CaTi2O5 (Cmce)
functional: ML-r2SCAN meta-GGA
εs: 30